Machine-learning estimates, not calculations

## α-Al2O3, Li on Al's site next to Mg on Al's site
ML-HSE06 results
remark: shallow levels aren't counted
position of the +1/0 level above the VBM: 0.67 eV

## wurtzite GaN, 1NN complex of a single Ga vacancy with Mo occupying one Ga site
surrogate HSE06 results
remark: shallow levels aren't counted
E(-1/-2) − E_VBM: 2.69 eV